RbZnSnCl5 (C2/c, No. 15) was studied in ML-r2SCAN+rVV10, where its estimated Eg^dir equals 3.3 eV.